# Neural-network predictions for possibly hypothetical materials

Crystal & Space group & System & Functional & Work function [eV] \\
\hline
YNbSi2 & Cmcm & (100) surface & ML-DFT (r2SCAN) & 3.9 \\
Al$_9$Cu$_2$In$_2$Ir$_4$Sc$_{12}$ & P3m1 & (01$\bar{1}$3) surface plane & ML-DFT (r2SCAN) & 3.8 \\
AgCaIn & Pnma & (101) surface plane & ML-DFT (r2SCAN) & 3.1 \\
BaBiGa & Pnma & (201) surface plane & ML-r²SCAN+rVV10 & 3.1 \\